amorphous Hf52Ga48 oxide by ML-r²SCAN+rVV10 (remark: a learned potential made the glass) → E-modulus 131 GPa
Cu3Au(111)/1L phosphorene junction by ML-r²SCAN+rVV10 with HSE06 band edges (remark: this method failed a lab check) → electron barrier height 0.5 eV